1. InBH4 (P42/nmc): ML-r2SCAN formation enthalpy 0.01 eV/atom
2. Pd4Se(100) (P-42_1c)/Cs2O(0001) (R-3m) stack: ML-r2SCAN+rVV10 (remark: this method failed a lab check) interfacial work of separation 0.82 J/m²
3. SrPd6Si4 (P-6m2): ML-PBEsol K0 160 GPa
4. Y2V12Fe24Sb (I4/mmm): ML-r2SCAN+rVV10 predicted electronic band gap 0.00 eV
5. NaZn2AlS4 (I-42m), lithium atom occupying a zinc lattice site: ML-DD-RSH-CAM (remark: further charges may be stable) acceptor ionization energy (0/1−) 1.07 eV
6. K2TeO3 (P-3), interstitial H: ML-DD-RSH-CAM (remark: further charges may be stable) acceptor ionization energy (0/1−) 5.01 eV
7. monolayer MoSi2N4 supported on Ru(10-10): ML-r2SCAN+rVV10 with HSE06 band edges (remark: this method failed a lab check) electron barrier height 0.13 eV
8. LiLuCd8Sn2Te12 (I-4), temperature: 300: ML-r2SCAN+rVV10 lattice contribution to the thermal conductivity at 300 K (directional average, single isotope per element, r2SCAN + BTE) 0.73 W/(m K)